Surrogate-model predictions

Compound  Space group  Case  Functional  Result
diamond cubic Si  Fd-3m  Ag-on-Si substitution with an extra Ni atom between lattice sites as its nearest neighbour  surrogate HSE06  binding energy (positive if they attract) (Ag_Si(+1) + Ni_i(0) → Ag_Si–Ni_i(+1)) 0.84 eV
monoclinic HfO2  P21/c  complex of Se occupying one O site and Si on the Hf sublattice at nearest-neighbour separation  ML-HSE06  binding energy with the Fermi level at mid-gap 1.87 eV
hexagonal GeO2  -  C-on-Ge substitution adjacent to the Ga-on-O substitution  estimated HSE06  pair binding energy (C_Ge(0) + Ga_O(0) → C_Ge–Ga_O(0)) 2.13 eV
HfZrO4  Pc  substitutional Al on the Zr site paired with Ca on the Hf sublattice at nearest-neighbour distance, an ordered alloy  surrogate HSE06  defect-pair binding energy for Al_Zr(-1) + Ca_Hf(0) → Al_Zr–Ca_Hf(-1) 1.11 eV